Approximate values from a learned model for known or invented materials (not simulated directly):

ML-HSE predicts that tetragonal Sr2Eu2In2N [I41/amd, tetragonal] has an estimated band gap of 0.00 eV. ML-r²SCAN gives orthorhombic NaSrTaTcO6 [Cmmm, orthorhombic] an estimated band gap of 1.07 eV. ML-r²SCAN predicts that CaAs2O6 [C2/c] (at 300 K) has an isotopically pure lattice thermal conductivity of 2.06 W/(m K). ML-r²SCAN gives glassy Sc0.36Al0.29Si0.29La0.06O1.388N0.172 (remark: a learned potential made the glass) a formation energy of -3.08 eV/atom. ML-r²SCAN predicts that a neutral O vacancy in HoLiO2 [R-3m] (O-rich) has a formation energy of 7.22 eV. ML-HSE06 with spin–orbit coupling gives the In0.375Al0.25Ga0.375N/Al0.125Ga0.875N interface on Al0.0625Ga0.9375N(0001) (remark: this method failed a lab check) an electron barrier from the first layer into the second of 0.82 eV. ML-r²SCAN predicts that monoclinic Dy3Y9S8N4O4 [C2/m, monoclinic] (remark: 4f levels left out) has an estimated band gap of 1.94 eV. ML-r²SCAN predicts that HoPt2 [Fd-3m] has a bulk modulus of 181 GPa.